A fitted model's guesses for possibly hypothetical materials (not calculations):

At the ML-r²SCAN+rVV10 level, amorphous NbInGaTe (atomic ratio Nb:In:Ga:Te = 39:16:12:33) (remark: a learned potential made the glass) shows a density of 6.83 g/cm³.